# Output of a DFT surrogate for materials that may not exist (not simulated directly)

formula  method  remark  Ec − EF at the interface [eV]
P4/mbm Mo3B2(110) on F-43m AlSb(110)  ML-r2SCAN+rVV10 with HSE06 band edges  this method failed a lab check  0.87
Fm-3m Pt(110) on R3c BiAlO3(11-20)  ML-r2SCAN+rVV10 with HSE06 band edges  this method failed a lab check  1.74
cubic Y2O3(110) covered by cubic YIr2(100)  ML-r2SCAN+rVV10 with HSE06 band edges  this method failed a lab check  1.65
tetragonal InGaP2(100) [zincblende (110)] covered by fcc Al(100)  ML-r2SCAN+rVV10 with HSE06 band edges  this method failed a lab check  0.77
cubic ScF3(110) covered by NaCl-type ThGe(100)  ML-r2SCAN+rVV10 with HSE06 band edges  this method failed a lab check  1.62
thortveitite-type In2Si2O7(010) covered by hexagonal AuSn(0001)  ML-r2SCAN+rVV10 with HSE06 band edges  this method failed a lab check  1.37
orthorhombic antiperovskite Sr3SiO(001) covered by hexagonal Ru(10-10), lattice match 2  ML-r2SCAN+rVV10 with HSE06 band edges  this method failed a lab check  0.69
trigonal SiO2(10-10) covered by orthorhombic HfSi2(001)  ML-r2SCAN+rVV10 with HSE06 band edges  this method failed a lab check  3.22
orthorhombic Ca2Si(100) covered by orthorhombic Pd3S(110)  ML-r2SCAN+rVV10 with HSE06 band edges  this method failed a lab check  0.55
tetragonal KInTe2(100) covered by fcc Pt(110)  ML-r2SCAN+rVV10 with HSE06 band edges  this method failed a lab check  0.44
P63/mmc Ti3Al(0001) on Pnma BiCuS2(001)  ML-r2SCAN+rVV10 with HSE06 band edges  this method failed a lab check  0.13
Im-3m Nb(100) on P-3m1 CaZn2As2(0001)  ML-r2SCAN+rVV10 with HSE06 band edges  this method failed a lab check  0.63